{"compound": "Fe4In2O (001) surface", "space_group": "I4/mmm", "method": "ML-DFT (r2SCAN)", "surface energy σ [J/m²]": 0.7}
{"compound": "YPd2 (21-30) surface", "space_group": "P6/mmm", "method": "ML-DFT (r2SCAN)", "surface energy σ [J/m²]": 1.4}
{"compound": "Hf2TiAg", "space_group": "P4/mmm", "system": "(001) surface", "method": "ML-DFT (r2SCAN)", "surface energy σ [J/m²]": 1.5}
{"compound": "calcium sulphide (CaS)", "space_group": "P63mc", "system": "(10-10)-oriented surface", "method": "ML-r²SCAN+rVV10", "surface energy σ [J/m²]": 0.6}
{"compound": "Na2Rh8P (001) surface", "space_group": "Amm2", "method": "ML-DFT (r2SCAN)", "surface energy σ [J/m²]": 1.0}
{"compound": "K2Pt8As (010) surface", "space_group": "Amm2", "method": "ML-DFT (r2SCAN)", "surface energy σ [J/m²]": 1.1}
{"compound": "Ru5SbTe4 (310) surface", "space_group": "I4/m", "method": "ML-DFT (r2SCAN)", "surface energy σ [J/m²]": 0.7}
{"compound": "ScAl4 (101) surface", "space_group": "I4/mmm", "method": "ML-DFT (r2SCAN)", "surface energy σ [J/m²]": 1.1}
{"compound": "BaSrCuZn", "space_group": "R3m", "system": "(10-14) surface", "method": "ML-DFT (r2SCAN)", "surface energy σ [J/m²]": 0.4}
{"compound": "Pt3ZnAl2", "space_group": "P4/mmm", "system": "(001) surface", "method": "ML-DFT-PBEsol", "surface energy σ [J/m²]": 1.5}
{"compound": "cesium hexafluoroniobate (CsNbF6)", "space_group": "P42/mcm", "system": "(101)-oriented surface", "method": "ML-DFT (r2SCAN)", "surface energy σ [J/m²]": 0.1}
{"compound": "HfNbN2 (111) surface", "space_group": "P4/nmm", "method": "ML-DFT (r2SCAN)", "surface energy σ [J/m²]": 1.7}
{"compound": "Zr2Ti3Sb4 (102) surface", "space_group": "P21/c", "method": "ML-DFT (r2SCAN)", "surface energy σ [J/m²]": 1.1}
{"compound": "YScSb", "space_group": "I4/mmm", "system": "(103) surface", "method": "ML-r²SCAN+rVV10", "surface energy σ [J/m²]": 1.3}
{"compound": "Hg3Zn7F20 (11-2) surface", "space_group": "C2/m", "method": "ML-r²SCAN+rVV10", "surface energy σ [J/m²]": 0.6}
{"compound": "Ba3CaB24", "space_group": "Cm", "system": "(010) surface", "method": "ML-DFT (r2SCAN)", "surface energy σ [J/m²]": 2.2}
{"compound": "Zr3Hf5N8", "space_group": "R-3m", "system": "(01-12) surface", "method": "ML-DFT (r2SCAN)", "surface energy σ [J/m²]": 1.7}
{"compound": "AuGe (001) surface", "space_group": "C2/m", "method": "ML-DFT (r2SCAN)", "surface energy σ [J/m²]": 0.6}
{"compound": "molybdenum dioxide (MoO2)", "space_group": "P63/mmc", "system": "(0001)-oriented surface", "method": "ML-r²SCAN+D4", "surface energy σ [J/m²]": 0.2}
{"compound": "Ca2Sn2As3 (10-1) surface", "space_group": "C2/m", "method": "ML-r²SCAN+rVV10", "surface energy σ [J/m²]": 0.6}
{"compound": "Ti7GeCoO (010) surface", "space_group": "C2221", "method": "ML-DFT (r2SCAN)", "surface energy σ [J/m²]": 2.0}
{"compound": "MgCuSn (0001) surface", "space_group": "P-6m2", "method": "ML-r²SCAN+rVV10", "surface energy σ [J/m²]": 0.8}
{"compound": "Ca3Sc4O8 (01-12) surface", "space_group": "R-3m", "method": "ML-DFT (r2SCAN)", "surface energy σ [J/m²]": 0.9}
{"compound": "Hf2Ti2Tc2GeO14 (01-13) surface", "space_group": "P-3m1", "method": "ML-DFT (r2SCAN)", "surface energy σ [J/m²]": 1.3}